Surrogate-model predictions

Compound	Method	Remark	Work of separation [J/m²]
BaMg2Bi2(10-11) (P-3m1)/AlGaN2(110) (Pmc21) [wurtzite (10-10)] interface	estimated r2SCAN+rVV10	-	1.22
NdSb(100) (Fm-3m)/Co(111) (Fm-3m) interface	estimated r2SCAN+rVV10	-	2.3
IrGe4(0001) (P3121)/Pd(111) (Fm-3m) interface	estimated r2SCAN+rVV10	-	3.38
W5Si3(110) (I4/mcm)/CdSnAs2(110) (I-42d) interface	estimated r2SCAN+rVV10	this method failed a lab check: work of separation	2.32
SrCaGe(001) (Pnma)/AgGaS2(110) (I-42d) interface	estimated r2SCAN+rVV10	-	1.2
Y5Si3(10-10) (P63/mcm)/LaCuOSe(100) (P4/nmm) interface	estimated r2SCAN+rVV10	this method failed a lab check: work of separation	1.8
BaNbO3(100) (Pm-3m)/PrPt2(111) (Fd-3m) interface	estimated r2SCAN+rVV10	-	2.42
IrO2(100) (P42/mnm)/BaS3(100) (P-421m) interface	estimated r2SCAN+rVV10	this method failed a lab check: work of separation	1.56
TiRu(100) (Pm-3m)/Ca4Al6O13(100) (I-43m) interface	estimated r2SCAN+rVV10	this method failed a lab check: work of separation	2.44
Ac(100) (Fm-3m)/PbTiO3(100) (P4mm) interface	estimated r2SCAN+rVV10	this method failed a lab check: work of separation	2.77
CoPt(100) (P4/mmm)/YH2(111) (Fm-3m) interface	estimated r2SCAN+rVV10	-	2.83
Ca4Bi2O(001) (I4/mmm)/Mg2Sn(110) (Fm-3m) interface	estimated r2SCAN+rVV10	-	0.88
Pd13Te3(100) (Fd-3m)/V3Si(100) (Pm-3n) interface	estimated r2SCAN+rVV10	-	4.47
TiAlN2(001) (P4/mmm) [rock salt (100)]/ZnGeAs2(100) (I-42d) interface	estimated r2SCAN+rVV10	this method failed a lab check: work of separation	1.9
SrGeTeO6(0001) (P312)/Er2O2Se(0001) (P-3m1) interface	estimated r2SCAN+rVV10	-	0.5
Ta2AlC(0001) (P63/mmc)/SrPd2(100) (Fd-3m) interface	estimated r2SCAN+rVV10	-	3.38
Al(111) (Fm-3m)/Gd2BiO2(001) (I4/mmm) interface	estimated r2SCAN+rVV10	-	2.01
Ir(100) (Fm-3m)/CaCN2(01-12) (R-3m) interface	estimated r2SCAN+rVV10	this method failed a lab check: work of separation	1.36
ZrRh3(100) (Pm-3m)/TiH2(101) (I4/mmm) interface	estimated r2SCAN+rVV10	-	3.9
Mo3Ga(110) (Pm-3n)/NbGa3(101) (I4/mmm) interface	estimated r2SCAN+rVV10	-	4.54
YMg(110) (Pm-3m)/ZnSiO3(110) (C2/c) interface	estimated r2SCAN+rVV10	this method failed a lab check: work of separation	2.16
Pm-3m TiRu(100) on F-43m ScNiBi(110)	estimated r2SCAN+rVV10	this method failed a lab check: work of separation	3.08
HfSi2(010) (Cmcm)/HfO2(100) (P42/nmc) interface	estimated r2SCAN+rVV10	this method failed a lab check: work of separation	1.91
Ta2N(11-2-1) (P-31m)/SrAl4O7(100) (C2/c) interface	estimated r2SCAN+rVV10	this method failed a lab check: work of separation	1.19
I41/amd Mo2N(001) on Pm-3m Sc3InN(110)	estimated r2SCAN+rVV10	-	2.57
K3As(0001) (P63/mmc)/HfSe2(0001) (P-3m1) interface	estimated r2SCAN+rVV10	-	0.52
MoO2(10-1) (P21/c)/Cd(10-10) (P63/mmc) interface	estimated r2SCAN+rVV10	-	0.8
LuIr2(100) (Fd-3m)/Cu2WS4(001) (I-42m) interface	estimated r2SCAN+rVV10	this method failed a lab check: work of separation	1.86
Pt2Si3(0001) (P63/mmc)/Zr2Si(001) (I4/mcm) interface	estimated r2SCAN+rVV10	-	3.79
Pnnm CrB4(100) on P63/mmc BaNiO3(10-10)	estimated r2SCAN+rVV10	this method failed a lab check: work of separation	2.99
AlB2(0001) (P6/mmm)/Ti5Si3(10-10) (P63/mcm) interface	estimated r2SCAN+rVV10	-	4.76
Cmc21 BaZnF4(010) on R-3m Bi2Te3(0001)	estimated r2SCAN+rVV10	-	0.2